Surrogate-model predictions for real and hypothetical materials

We ran ML-HSE06 + SOC on the Ga0.625Al0.375N/In0.25Al0.1875Ga0.5625N heterojunction on ZnO(0001) (remark: this method failed a lab check) and found that its conduction band lineup (In0.25Al0.1875Ga0.5625N measured from Al0.375Ga0.625N) is -0.79 eV.

We ran ML-HSE06 + SOC on GaAs0.5Sb0.5/GaP on In0.375Al0.625As(001) (remark: this method failed a lab check) and found that its conduction band lineup (GaP measured from GaAs0.5Sb0.5) is -0.16 eV.

When the In0.625Ga0.375As0.875P0.125/CdS heterojunction on Zn0.125Cd0.875Se(001) is calculated with ML-HSE06 + SOC (remark: this method failed a lab check), the conduction band lineup (CdS measured from In0.625Ga0.375As0.875P0.125) is 0.23 eV.

When the In0.75Ga0.25As0.3125P0.6875/In0.0625Al0.9375As0.4375P0.5625 heterojunction on InP(001) is calculated with ML-HSE06 + SOC (remark: this method failed a lab check), the conduction band lineup (In0.0625Al0.9375As0.4375P0.5625 measured from In0.75Ga0.25As0.3125P0.6875) is 0.24 eV.